Estimated by a model fitted to DFT

baddeleyite-type HfO2, (Ba(Hf) + Na(Hf)) complex
functional: ML-hybrid DFT (HSE06)
remark: shallow levels aren't counted
transition level ε(3-/1-) measured from the VBM: 1.89 eV